These calculated values have been blurred a little, so none is exact

| crystal | space group | system | theory | remark | transition level above valence band (0/-1) [eV] |
|---|---|---|---|---|---|
| monoclinic HfO2 | P21/c | S on O's site next to S on O's site | approximate hybrid DFT (HSE06) | a level of S_O–S_O may be missing | 5.19 |